# Learned estimates of DFT results for materials that may not exist (not calculations)

According to ML-HSE06 + SOC, Si0.8125Ge0.1875/Si0.9375Ge0.0625 on Ge(110) (remark: this method failed a lab check) has an Ev(first layer) - Ev(second layer) of 0.06 eV.
According to ML-r²SCAN with HSE06 band edges, a substitutional oxygen impurity at the selenium site in ordered CuBSe0.5S1.5 (space group #5) (remark: further charges may be stable) has a (0/1-) acceptor level above the valence band of 1.96 eV.
According to ML-r²SCAN, Au5Ag2Fe8AlSr4 (space group #160) has a modulus of rigidity (G) of 28.2 GPa.
According to ML-r²SCAN, Bi6Nb6Cs5O32 (space group #217) has a bulk modulus K of 101 GPa.